Surrogate-model predictions

{"compound": "monoclinic HfO2", "space_group": "P21/c", "system": "Mn on Hf's site next to interstitial O", "method": "ML-estimated HSE06", "binding energy of the +3 complex [eV]": -0.11}